Crystal; Symmetry; Method; Absorption cross section per unit volume of a small sphere in water from 400 to 700 nm [μm²/μm³]
La2Cu3Si4Al; P-4m2; ML-DFT (r2SCAN); 12
Ti-Ag-Ga compound TiAgGa2; Fm-3m; ML-DFT (r2SCAN); 12